A fitted model's guesses:

We ran ML-r2SCAN meta-GGA on N and K on each other's sites in CsKC4N6 (C2/c) (charge: 0) and found that its E_f (close antisite pair) is 4.47 eV.
We ran ML-r2SCAN meta-GGA on Ge and Mg on each other's sites in Mg2Ge (P4/nmm) (charge: 0) and found that its E_f (close antisite pair) is 3.13 eV.
When the Cr–Sc antisite pair in Sc4Cr2Si5 (Ibam) (charge: 0) is calculated with ML-r2SCAN meta-GGA, the E_f (close antisite pair) is 1.48 eV.
We ran ML-r2SCAN meta-GGA on the In–Zn antisite pair in ZnIn3 (R-3m) (charge: 0) and found that its E_f (close antisite pair) is 0.27 eV.
When the Cs–Tb antisite pair in CsTb2CuSe4 (Cmcm) (charge: 0) is calculated with ML-r2SCAN meta-GGA, the E_f (close antisite pair) is 3.00 eV.
When the B–Y antisite pair in YBSe3 (P2_1/c) (charge: 0) is calculated with ML-r²SCAN+rVV10, the E_f (close antisite pair) is 3.70 eV.
When the Co–Mg antisite pair in MgIrCo2 (Cmcm) (charge: 0) is calculated with ML-r2SCAN meta-GGA, the E_f (close antisite pair) is 0.68 eV.
We ran ML-r2SCAN meta-GGA on the Fe–Hf antisite pair in Hf2Fe20ZnB6 (Fm-3m) (charge: 0) and found that its E_f (close antisite pair) is 0.80 eV.